crystal & method & remark & result \\
\hline
Pa-3 SrN2O6(100) on Fm-3m MgO(100) & ML-r2SCAN+rVV10 with HSE06 band edges & - & valence band offset of SrN2O6 with respect to MgO -2.92 eV \\
tetragonal Sr3SiO5(101)/tetragonal TlInTe2(110) stack & ML-r2SCAN+rVV10 with HSE06 band edges & - & valence band offset of Sr3SiO5 with respect to TlInTe2 -1.99 eV \\
cubic LuN(100)/trigonal Ho2O2Se(0001) stack & ML-r2SCAN+rVV10 with HSE06 band edges & 4f levels left out & valence band offset of LuN with respect to Ho2O2Se 0.48 eV \\
rhombohedral MnTiO3(0001)/hexagonal BaAgSb(11-20) stack & ML-r2SCAN+rVV10 with HSE06 band edges & - & valence band offset of MnTiO3 with respect to BaAgSb -2.57 eV \\
cubic BaF2(111)/orthorhombic InVO4(010) stack & ML-r2SCAN+rVV10 with HSE06 band edges & - & valence band offset of BaF2 with respect to InVO4 -0.95 eV \\
Fd-3m Si(111) on Pm-3m Ca3BiN(110) & ML-r2SCAN+rVV10 with HSE06 band edges & - & valence band offset of Si with respect to Ca3BiN -0.56 eV \\
trigonal MgCl2(0001)/orthorhombic SrN6(001) stack & ML-r2SCAN+rVV10 with HSE06 band edges & - & valence band offset of MgCl2 with respect to SrN6 -1.59 eV \\
hexagonal Si3N4(11-20)/orthorhombic Mg2PN3(100) stack & ML-r2SCAN+rVV10 with HSE06 band edges & - & valence band offset of Si3N4 with respect to Mg2PN3 -0.80 eV \\
cubic CdS(100)/trigonal Pr2O3(01-11) stack, coincidence cell 2 & ML-r2SCAN+rVV10 with HSE06 band edges & 4f levels left out & valence band offset of CdS with respect to Pr2O3 0.71 eV \\
cubic CuCl(110)/orthorhombic Bi2GeO5(100) stack & ML-r2SCAN+rVV10 with HSE06 band edges & - & valence band offset of CuCl with respect to Bi2GeO5 2.41 eV \\
rhombohedral ZnPtF6(01-12)/cubic Ge(110) stack & ML-r2SCAN+rVV10 with HSE06 band edges & - & valence band offset of ZnPtF6 with respect to Ge -3.34 eV \\
monoclinic As2Se3(010)/tetragonal NaMgAs(001) stack & ML-r2SCAN+rVV10 with HSE06 band edges & - & valence band offset of As2Se3 with respect to NaMgAs -1.29 eV \\
tetragonal CuGaTe2(110)/cubic C(111) stack, coincidence cell 2 & ML-r2SCAN+rVV10 with HSE06 band edges & - & valence band offset of CuGaTe2 with respect to C 0.71 eV \\
Fm-3m K2PtCl6(110) on Pm-3m BaZrO3(110) & ML-r2SCAN+rVV10 with HSE06 band edges & - & valence band offset of K2PtCl6 with respect to BaZrO3 -1.09 eV \\
hexagonal BeO(0001)A/orthorhombic Sr2Ge(100) stack & ML-r2SCAN+rVV10 with HSE06 band edges & - & valence band offset of BeO with respect to Sr2Ge -5.33 eV \\
orthorhombic Gd3GaO6(110)/cubic ZnSe(110) stack & ML-r2SCAN+rVV10 with HSE06 band edges & 4f levels left out & valence band offset of Gd3GaO6 with respect to ZnSe -1.60 eV \\
tetragonal CuInS2(110)/tetragonal BaAu2O4(110) stack & ML-r2SCAN+rVV10 with HSE06 band edges & - & valence band offset of CuInS2 with respect to BaAu2O4 1.07 eV \\
cubic RbCl(100)/trigonal La2O3(0001) stack & ML-r2SCAN+rVV10 with HSE06 band edges & - & valence band offset of RbCl with respect to La2O3 -1.36 eV \\
cubic BP(110)/tetragonal AgGaTe2(101) stack & ML-r2SCAN+rVV10 with HSE06 band edges & - & valence band offset of BP with respect to AgGaTe2 -0.37 eV \\
P-3m1 CaMg2As2(0001) on Fm-3m CaTe(100) & ML-r2SCAN+rVV10 with HSE06 band edges & - & valence band offset of CaMg2As2 with respect to CaTe 0.63 eV \\
Immm LiC(011) on I4/mmm CaO2(001) & ML-r2SCAN+rVV10 with HSE06 band edges & - & valence band offset of LiC with respect to CaO2 0.07 eV \\
cubic InAs(111)A/cubic Si(100) stack, coincidence cell 3 & ML-r2SCAN+rVV10 with HSE06 band edges & - & valence band offset of InAs with respect to Si 0.10 eV \\
R-3m KBiS2(10-14) on I4/mmm Na2HgO2(001) & ML-r2SCAN+rVV10 with HSE06 band edges & - & valence band offset of KBiS2 with respect to Na2HgO2 0.59 eV \\
tetragonal HgCdTe2(100) [zincblende (110)]/orthorhombic Ca2Ga2O5(110) stack & ML-r2SCAN+rVV10 with HSE06 band edges & - & valence band offset of HgCdTe2 with respect to Ca2Ga2O5 1.28 eV \\
cubic Bi2Sn2O7(110)/tetragonal Sr2TiO4(001) stack & ML-r2SCAN+rVV10 with HSE06 band edges & - & valence band offset of Bi2Sn2O7 with respect to Sr2TiO4 -0.52 eV \\
rhombohedral CuGaO2(01-12)/rhombohedral KLaO2(10-14) stack, coincidence cell 2 & ML-r2SCAN+rVV10 with HSE06 band edges & - & valence band offset of CuGaO2 with respect to KLaO2 0.99 eV \\
tetragonal ZnF2(110)/tetragonal CuInSe2(110) stack & ML-r2SCAN+rVV10 with HSE06 band edges & - & valence band offset of ZnF2 with respect to CuInSe2 -4.27 eV \\
cubic InSb(110)/rhombohedral B(10-11) stack & ML-r2SCAN+rVV10 with HSE06 band edges & - & valence band offset of InSb with respect to B -0.06 eV \\
trigonal Ge2As2Te5(0001)/cubic FeS2(100) stack & ML-r2SCAN+rVV10 with HSE06 band edges & - & valence band offset of Ge2As2Te5 with respect to FeS2 1.30 eV \\
orthorhombic SiS2(010)/orthorhombic KAs(001) stack & ML-r2SCAN+rVV10 with HSE06 band edges & - & valence band offset of SiS2 with respect to KAs -3.37 eV \\
tetragonal Ba2ZrO4(001)/rhombohedral Ca2PI(0001) stack & ML-r2SCAN+rVV10 with HSE06 band edges & - & valence band offset of Ba2ZrO4 with respect to Ca2PI 0.73 eV \\
trigonal Ho2O2Se(01-11)/tetragonal AlInP2(100) [zincblende (110)] stack & ML-r2SCAN+rVV10 with HSE06 band edges & 4f levels left out & valence band offset of Ho2O2Se with respect to AlInP2 -0.46 eV \\